- Na3CeF8 (Pm-3m): ML-DFT-r2SCAN luminous transmittance T_lum for a 10 nm thin film 97 %
- tetragonal La4Pd3Ti (P4/mmm, No. 123): ML-DFT-r2SCAN luminous transmittance T_lum for a 10 nm thin film 27.9 %
- Ti3ScZnN (P-3m1): ML-DFT-r2SCAN luminous transmittance T_lum for a 10 nm thin film 24.2 %
- tetragonal InNSi2Y (P4/mmm, No. 123): ML-DFT-r2SCAN luminous transmittance T_lum for a 10 nm thin film 24.7 %
- tetragonal AgRh2Zn9 (P4/mmm, No. 123): ML-DFT-r2SCAN luminous transmittance T_lum for a 10 nm thin film 33.5 %
- triclinic Ag2Ba18Ga4Ge11 (P-1, No. 2): ML-DFT-r2SCAN luminous transmittance T_lum for a 10 nm thin film 30.9 %
- cubic CuPt2Ta (Im-3m, No. 229): ML-DFT-r2SCAN luminous transmittance T_lum for a 10 nm thin film 18.9 %
- orthorhombic GaRhSn (Ima2, No. 46): ML-DFT-r2SCAN luminous transmittance T_lum for a 10 nm thin film 32.0 %
- tetragonal GaHfTa2 (P4/mmm, No. 123): ML-DFT-r2SCAN luminous transmittance T_lum for a 10 nm thin film 19.4 %
- tetragonal BiO2Ta2 (I4/mmm, No. 139): ML-DFT-r2SCAN luminous transmittance T_lum for a 10 nm thin film 35.0 %
- trigonal Au7Ir4Pd4Zn17 (P-3m1, No. 164): ML-DFT-r2SCAN luminous transmittance T_lum for a 10 nm thin film 32.5 %
- Cs2Ti12B12N9O21 (R-3m): ML-DFT-r2SCAN luminous transmittance T_lum for a 10 nm thin film 82.8 %
- monoclinic CaCr2P2 (C2/c, No. 15): ML-DFT-r2SCAN luminous transmittance T_lum for a 10 nm thin film 36.4 %
- Ba3IrIn3 (C2/m): ML-DFT-r2SCAN luminous transmittance T_lum for a 10 nm thin film 35.7 %
- VNi4Se3 (P4/mmm): ML-DFT-r2SCAN luminous transmittance T_lum for a 10 nm thin film 27.1 %
- rhombohedral HfTa2Y2 (R-3m, No. 166): ML-DFT-r2SCAN luminous transmittance T_lum for a 10 nm thin film 25.8 %
- Hf4Fe5Cu (P4/mmm): ML-DFT-r2SCAN luminous transmittance T_lum for a 10 nm thin film 22.9 %
- rhombohedral CoTi2V3 (R-3m, No. 166): ML-DFT-r2SCAN luminous transmittance T_lum for a 10 nm thin film 16.7 %
- tetragonal NiSnSr (P4/nmm, No. 129): ML-DFT-r2SCAN luminous transmittance T_lum for a 10 nm thin film 42.3 %
- hexagonal Cu3LiS3 (P6_3/m, No. 176): ML-DFT-r2SCAN luminous transmittance T_lum for a 10 nm thin film 90 %
- tetragonal Mg2Ni4ScTa (P4/mmm, No. 123): ML-DFT-r2SCAN luminous transmittance T_lum for a 10 nm thin film 29.8 %
- PdCo4 (I4/m): ML-DFT-r2SCAN luminous transmittance T_lum for a 10 nm thin film 21.7 %
- orthorhombic Ga6In2Mg3 (Ibam, No. 72): ML-DFT-r2SCAN luminous transmittance T_lum for a 10 nm thin film 9.7 %
- rhombohedral Ga2Ni3Si3 (R-3m, No. 166): ML-DFT-r2SCAN luminous transmittance T_lum for a 10 nm thin film 25.9 %